Estimates for ideal, clean interfaces

{"formula": "ZrTe5(010) (Cmcm) on Ta(110) (Im-3m)", "xc": "ML-r2SCAN+rVV10", "work of separation [J/m²]": 1.88}
{"formula": "ScAl3(110) (Pm-3m) on Zr5Ge3(10-10) (P6_3/mcm)", "xc": "ML-r2SCAN+rVV10", "work of separation [J/m²]": 3.19}
{"formula": "TaRu(101) (P4/mmm) on TiO2(110) (P4_2/mnm)", "xc": "ML-r2SCAN+rVV10", "remark": "this method failed a lab check: work of separation", "work of separation [J/m²]": 2.61}
{"formula": "Zn(0001)/V-terminated cubic perovskite-type SrVO3(001)", "xc": "ML-r2SCAN+rVV10", "remark": "this method has passed no lab check, and failed one on pairs that react", "work of separation [J/m²]": 0.82}
{"formula": "Ti2InN(0001) (P6_3/mmc) on YbPd(111) (Pm-3m)", "xc": "ML-r2SCAN+rVV10", "work of separation [J/m²]": 3.51}
{"formula": "TiSe(10-10) (P6_3/mmc) on InSb(110) (F-43m)", "xc": "ML-r2SCAN+rVV10", "remark": "this method failed a lab check: work of separation", "work of separation [J/m²]": 0.92}
{"formula": "InTaO4(110) (P2/c) on Cu2O(110) (Pn-3m)", "xc": "ML-r2SCAN+rVV10", "work of separation [J/m²]": 1.18}
{"formula": "V3S(110) (I-42m) on KPrO2(0001) (R-3m)", "xc": "ML-r2SCAN+rVV10", "remark": "this method failed a lab check: work of separation", "work of separation [J/m²]": 0.54}
{"formula": "Pm-3m HfIr3(111) on Fd-3m YPt2(111)", "xc": "ML-r2SCAN+rVV10", "work of separation [J/m²]": 4.28}
{"formula": "Cu(100) (Fm-3m) on HfTe5(021) (Cmcm)", "xc": "ML-r2SCAN+rVV10", "work of separation [J/m²]": 1.33}
{"formula": "TaO2(110) (P4_2/mnm) on Ca3V2O8(201) (C2/m)", "xc": "ML-r2SCAN+rVV10", "remark": "this method failed a lab check: work of separation", "work of separation [J/m²]": 1.25}
{"formula": "P4/mbm Mo3B2(110) on Imma BaAg2(112)", "xc": "ML-r2SCAN+rVV10", "work of separation [J/m²]": 2.62}
{"formula": "Cu(111) on YF3(111) (β-YF3 structure)", "xc": "ML-r2SCAN+rVV10", "remark": "this method failed a lab check: a work of adhesion's change between two substrates", "work of separation [J/m²]": 0.53}
{"formula": "C2/m TaAs2(20-1) on Pm-3m PdCu3(100)", "xc": "ML-r2SCAN+rVV10", "work of separation [J/m²]": 2.58}
{"formula": "ZnO(10-10) (P6_3mc) on NiTiO3(10-11) (R-3)", "xc": "ML-r2SCAN+rVV10", "work of separation [J/m²]": 1.67}
{"formula": "TaC(100) (Fm-3m) on Ra(100) (Im-3m)", "xc": "ML-r2SCAN+rVV10", "work of separation [J/m²]": 1.06}
{"formula": "AuBr(001) (P4_2/ncm) on BaO(100) (Fm-3m)", "xc": "ML-r2SCAN+rVV10", "work of separation [J/m²]": 0.26}
{"formula": "RuB2(100) (Pmmn) on DyH2(111) (Fm-3m)", "xc": "ML-r2SCAN+rVV10", "work of separation [J/m²]": 2.62}
{"formula": "C2/m CuAl(001) on P3121 IrGe4(10-11)", "xc": "ML-r2SCAN+rVV10", "work of separation [J/m²]": 1.97}
{"formula": "Cu(111) (Fm-3m) on ZrNi3(0001) (P6_3/mmc)", "xc": "ML-r2SCAN+rVV10", "work of separation [J/m²]": 3.69}
{"formula": "W(110) (Im-3m) on Cr5B3(101) (I4/mcm)", "xc": "ML-r2SCAN+rVV10", "work of separation [J/m²]": 5.91}
{"formula": "C2/c Cu6Sn5(100) on Fm-3m Rb2PtCl6(110)", "xc": "ML-r2SCAN+rVV10", "remark": "this method failed a lab check: work of separation", "work of separation [J/m²]": 0.53}
{"formula": "Ir(110) (Fm-3m) on PtSi(101) (Pnma)", "xc": "ML-r2SCAN+rVV10", "work of separation [J/m²]": 4.03}
{"formula": "Mo(110) (Im-3m) on RbDyS2(10-11) (R-3m)", "xc": "ML-r2SCAN+rVV10", "remark": "this method failed a lab check: work of separation", "work of separation [J/m²]": 1.39}
{"formula": "SiTe2(0001) (P-3m1) on CaF2(111) (Fm-3m)", "xc": "ML-r2SCAN+rVV10", "remark": "this method failed a lab check: work of separation", "work of separation [J/m²]": 0.25}